In place of calculations or measurements, all entries below give a machine-learned model's estimate of what the named method would yield. Some random noise has been added.

[estimated r2SCAN meta-GGA] The interfacial work of separation (both surfaces relaxed, impurity retained by the one that binds it more strongly) for a film of Cu(111) on ZnTiO3(0001) with F at 2/3 monolayer coverage at the interface (remark: not checked against measurements) is 0.8 J/m^2.
For the NiAl(110)/B-terminated ZrB2(0001) interface with a sheet density of 1.2e15 O atoms per cm² (remark: not checked against measurements), the relaxed work of separation (impurity left on the energetically preferred surface) at the estimated r2SCAN meta-GGA level of theory is 0.7 J/m^2.
If you need the relaxed work of separation for the Pb(111)/YF3(111) boundary decorated with a sheet density of 6.7e14 H atoms per cm² (remark: not checked against measurements), estimated r2SCAN meta-GGA gives 0.01 J/m^2.
Using estimated r2SCAN+rVV10, we find that the work of separation for Ta(110) bonded to baddeleyite-structured HfO2(001) with Cl impurities at 1.4e15 cm⁻² in between (remark: this method failed a lab check: a work of adhesion's change between two substrates) is 0.8 J/m^2.
In the estimated r2SCAN+rVV10 description of a layer of Sn(100) on a substrate of Si-terminated Ti3SiC2(0001) with 2.1 Al atoms per square nanometre sandwiched between them (remark: this method has passed no lab check, and failed one on pairs that react), the relaxed film-substrate work of separation is about 1.2 J/m^2.
For an interface holding a sheet density of 1.4e15 Cl atoms per cm² between Ti(0001) and Al-terminated Ti2AlC(0001) (remark: this method has passed no lab check, and failed one on pairs that react), we find the estimated r2SCAN+rVV10 relaxed separation work to be 1.3 J/m^2.
According to estimated r2SCAN+rVV10, the relaxed separation energy per unit area for a layer of In(101) on a substrate of HfSiO4(101) with 1.0e15 atoms/cm² of B sandwiched between them (remark: this method failed a lab check: a work of adhesion's change between two substrates) equals 1.1 J/m^2.
The estimated r2SCAN meta-GGA relaxed film-substrate work of separation for B-terminated HfB2(0001) covered first with 1/3 ML of B and then with Cd(0001) (remark: not checked against measurements) is 0.47 J/m^2.
Within the estimated r2SCAN meta-GGA approximation, the work of separation for the W(110)/YAlO3(010) boundary decorated with 1.3e15 C atoms per square centimetre (remark: not checked against measurements) takes the value 1.3 J/m^2.
With exchange and correlation described by estimated r2SCAN meta-GGA, the relaxed work of separation for a layer of Sn(100) on a substrate of TaC(001) with 6.4 S atoms per square nanometre sandwiched between them (remark: not checked against measurements) is about 0.42 J/m^2.
In estimated r2SCAN+rVV10, the relaxed adhesion energy (work per area to split the interface, minimized over which surface keeps the impurity) associated with the Au(111)/corundum-structured Ga2O3(11-20) stack with a sheet density of 1.2e15 O atoms per cm² between the layers (remark: this method failed a lab check: a work of adhesion's change between two substrates) is 0.9 J/m^2.
The estimated r2SCAN+rVV10 prediction for the interfacial work of separation (both surfaces relaxed, impurity retained by the one that binds it more strongly) of the Ag(111)/TaN-terminated Ta2N(11-21) interface with O at 0.93 monolayer coverage (remark: this method has passed no lab check, and failed one on pairs that react) is 0.9 J/m^2.
With the estimated r2SCAN+rVV10 functional, the interfacial work of separation for Be(0001) on YB2(10-11) with 13.9 atoms of S per square nanometre trapped beneath the film (remark: this method has passed no lab check, and failed one on pairs that react) works out to about 2.6 J/m^2.
Checked the estimated r2SCAN+rVV10 relaxed separation work (lower of the values for leaving the impurity on the film or on the substrate) for the Re(0001)/WO3(010) junction incorporating a sheet density of 9.9e14 H atoms per cm² (remark: this method failed a lab check: a work of adhesion's change between two substrates) and got 0.6 J/m^2.
Within the estimated r2SCAN meta-GGA approximation, the relaxed work of adhesion for Ru(0001) on MoO2(010) with a sheet density of 8.7e14 S atoms per cm² where the two meet (remark: not checked against measurements) takes the value about 0.1 J/m^2.
Method: estimated r2SCAN meta-GGA; property: film-substrate work of separation (including relaxation, with the impurity remaining on the surface where it is more stable); structure: LaOCl(001) coated with Mo(110), with C at an areal density of 5.9 nm^-2 at the boundary (remark: not checked against measurements); value: about 0.1 J/m^2.
